Machine-learning estimates, not calculations

- wurtzite BeO, Li_Be substitution beside a germanium atom occupying a beryllium site: surrogate HSE06 (remark: shallow levels aren't counted) ε(+1/-1) referenced to the valence band edge 5.69 eV
- bixbyite In2O3, Cl atom occupying an O site next to a Mo_In substitution: ML-estimated HSE06 (remark: shallow levels aren't counted) transition level above valence band (+3/+2) 1.8 eV
- 4H-SiC (space group P63mc), F on Si's site next to N on C's site: surrogate HSE06 (remark: shallow levels aren't counted) location of ε(0/-1) above the valence band edge 2.55 eV
- germanium, oxygen at a germanium site next to an oxygen interstitial: ML-predicted HSE06 (remark: shallow levels aren't counted) transition level above valence band (+2/+1) 0.11 eV
- C (space group Fd-3m), Pt replacing a C atom beside Cu substituting for C: ML-HSE06 (remark: shallow levels aren't counted) +1/0 thermodynamic level (from VBM) 1.31 eV
- theta-Al2O3, As_O-Si_Al pair: ML-HSE06 (remark: shallow levels aren't counted) energy of the 0/-2 transition above the valence band top 6.49 eV
- baddeleyite (ZrO2), Ga on O's site next to S on O's site: estimated HSE06 (remark: shallow levels aren't counted) location of ε(+7/+5) above the valence band edge 1.19 eV
- wurtzite GaN, C on Ga's site next to Y on Ga's site: surrogate HSE06 (remark: shallow levels aren't counted) +2/+1 charge-state transition energy above the VBM 0.35 eV
- polar orthorhombic HfO2, Si on O's site next to interstitial O: ML-predicted HSE06 (remark: shallow levels aren't counted) +4/+2 level relative to the VBM 2.68 eV
- HfZrO4 (space group Pc), Be substituting for Hf next to a F_i interstitial, an ordered alloy: ML-estimated HSE06 (remark: shallow levels aren't counted) -1/-3 level relative to the VBM 2.01 eV
- alpha-quartz SiO2 (space group P3221), extra, interstitial carbon atom paired with a copper interstitial: ML-HSE06 (remark: shallow levels aren't counted) E(+3/+2) − E_VBM 1.05 eV
- cubic GaSb, one O atom in an interstitial position paired with interstitial N at nearest-neighbour distance: ML-predicted HSE06 (remark: shallow levels aren't counted) thermodynamic +1/-1 level above the valence band 0.26 eV
- wurtzite AlN, complex formed by the vanadium interstitial and Sc on the Al site: estimated HSE06 (remark: shallow levels aren't counted) E(+2/+1) - E_VBM 2.64 eV
- rutile SnO2, nearest-neighbor pair of a manganese interstitial and a Sr_Sn substitution: ML-estimated HSE06 (remark: shallow levels aren't counted) transition level above valence band (+1/0) 2.16 eV
- h-BN (space group P63/mmc), interstitial K and an extra Fe atom between lattice sites on neighbouring sites: ML-predicted HSE06 (remark: shallow levels aren't counted) transition level above valence band (+3/+2) 0.08 eV
- β-Si3N4, nearest-neighbour configuration of Ta occupying one Si site and one Al atom in place of a host Si atom: ML-predicted HSE06 (remark: shallow levels aren't counted) +1/0 thermodynamic level (from VBM) 0.06 eV